At the ML-r²SCAN level, TlCoPO4 (space group P21) shows a frequency of the strongest IR mode of 1091 cm-1.
According to ML-r2SCAN+rVV10 and r2SCAN, CdSc2Se4 (space group P-42m) has a frequency of the strongest IR mode of 202 cm-1.
According to ML-r2SCAN+rVV10 and PBEsol+U, MnAs2S4 (space group C2/m) has a frequency of the strongest IR mode of 162 cm-1.
According to ML-r²SCAN, AcAu3Sc4O12 (space group Im-3) has a frequency of the strongest IR mode of 457 cm-1.
According to ML-r²SCAN, Y2SO6 (space group P212121) has a frequency of the strongest IR mode of 851 cm-1.
At the ML-r2SCAN+rVV10 and r2SCAN level, CaCu2O4 (space group P1) shows a frequency of the strongest IR mode of 632 cm-1.
According to ML-r²SCAN, SnTa2O6 (space group Cc) has a frequency of the strongest IR mode of 428 cm-1.
According to ML-r2SCAN+U and HSE06, Ba2MnWO6 (space group P21/c) has a frequency of the strongest IR mode of 467 cm-1.
According to ML-r2SCAN and PBEsol, LaSc3InS8 (space group P-1) has a frequency of the strongest IR mode of 247 cm-1.
At the ML-r2SCAN+U and HSE06 level, Na2NiTlF7 (space group Imma) shows a frequency of the strongest IR mode of 429 cm-1.
At the ML-r²SCAN level, BGeCN (space group P3m1) shows a frequency of the strongest IR mode of 988 cm-1.
According to ML-r²SCAN, K2CrO4 (space group Cmcm) has a frequency of the strongest IR mode of 901 cm-1.
At the ML-r2SCAN+U+rVV10 and HSE06 level, IrF5 (space group C2/c) shows a frequency of the strongest IR mode of 573 cm-1.
According to ML-r2SCAN+rVV10 and r2SCAN, Ag2MoO3F3 (space group P63mc) has a frequency of the strongest IR mode of 816 cm-1.
According to ML-r²SCAN, La2(CN2)3 (space group I-4c2) has a frequency of the strongest IR mode of 2195 cm-1.
According to ML-r2SCAN+rVV10 and r2SCAN, Cd4TeSe3 (space group R3m) has a frequency of the strongest IR mode of 160 cm-1.
According to ML-r2SCAN and HSE06, Li2InO2F (space group Pmmn) has a frequency of the strongest IR mode of 367 cm-1.
At the ML-r2SCAN+rVV10 and r2SCAN level, K3La3Si3Sb2Te3 (space group Cmcm) shows a frequency of the strongest IR mode of 259 cm-1.
According to ML-r2SCAN+rVV10 and r2SCAN, Ba8AlIn3O16 (space group P-1) has a frequency of the strongest IR mode of 310 cm-1.
At the ML-r²SCAN level, CsZnBe3F9 (space group C2/m) shows a frequency of the strongest IR mode of 848 cm-1.
According to ML-r²SCAN, La2WPtO6 (space group P21/c) has a frequency of the strongest IR mode of 489 cm-1.
At the ML-r²SCAN level, La3Ag6Bi3Se8S4 (space group I-4) shows a frequency of the strongest IR mode of 167 cm-1.
At the ML-r²SCAN level, LaYO2F2 (space group P4mm) shows a frequency of the strongest IR mode of 294 cm-1.
At the ML-r2SCAN+rVV10 and r2SCAN level, In2TcF6 (space group P-3m1) shows a frequency of the strongest IR mode of 486 cm-1.